compound & space group & functional & refractive index at 589 nm \\
\hline
RbNaMgCl₄ & No. 26 & ML-r²SCAN+rVV10 shifted to the HSE06 gap & 1.65 \\